Estimates for ideal, clean interfaces

| Crystal | Functional | Remark | Work per unit area to separate the interface into two free surfaces [J m-2] |
|---|---|---|---|
| P42/n Nb3Si(100) on Pm-3m PdCu3(100) | ML-estimated r²SCAN+rVV10 | - | 3.74 |
| tetragonal LaOF (101) covered by orthorhombic PtSi (011) | ML-estimated r²SCAN+rVV10 | this method failed a lab check: work of separation | 1.21 |
| cubic VN (100) covered by monoclinic TiO (20-1) | ML-estimated r²SCAN+rVV10 | - | 3.36 |
| orthorhombic Hf3AlN (021) covered by bcc Li (110) | ML-estimated r²SCAN+rVV10 | - | 1.98 |
| AlB2-type YbSi2 (11-20) covered by cubic Nb3Al2C (110) | ML-estimated r²SCAN+rVV10 | - | 2.65 |
| Fm-3m NaBr(110) on P3221 CaIr2P2(10-10) | ML-estimated r²SCAN+rVV10 | - | 0.56 |
| cubic Bi4Si3O12 (100) covered by fcc Pt (111) | ML-estimated r²SCAN+rVV10 | this method failed a lab check: work of separation | 1.26 |
| monoclinic Sr2B2O5 (100) covered by tetragonal ZnCN2 (110) | ML-estimated r²SCAN+rVV10 | - | 1.05 |